ML estimates for known or invented materials.

When the ScPd2Ga/GaN (000-1) interface is calculated with ML-r2SCAN with HSE06 band edges (remark: this method failed a lab check), the electron barrier height is 0.55 eV. We ran ML-r²SCAN on triclinic Ti3Ac4O12 (P-1, no. 2) and found that its ε∞ is 4.73. When orthorhombic Ga2Cu2O5 (Pnma, no. 62) is calculated with ML-r²SCAN, the high-frequency dielectric constant ε∞ (r2SCAN) is 5.01. When tetragonal Mg3CaTe4 (P4/mmm, no. 123) is calculated with ML-r2SCAN+rVV10 (remark: without LO-TO splitting), the top zone-centre optical mode is 231 cm⁻¹. We ran an ML model of a dielectric-dependent hybrid + spin-orbit coupling on SrZrO3/BiGaO3 on GdScO3(001) (remark: this method failed a lab check) and found that its conduction-band edge of BiGaO3 above that of SrZrO3 is -1.36 eV. When cubic LaPt2 (111) on cubic Co (100) is calculated with ML-r2SCAN+rVV10 (remark: this method failed a lab check), the work of separation (WoS) is 3.08 J m-2. We ran ML-r²SCAN on a pair of As_Se and Se_As antisite defects in orthorhombic Sc5As4Se (Immm, no. 71) (charge: 0) and found that its formation energy of a close antisite pair is -0.10 eV. When largely disordered PdIr on amorphous Al2O3 with 4.5 O/nm² between them is calculated with ML-r²SCAN (remark: a learned potential made the glass), the rigid work of separation is 1.71 J m-2.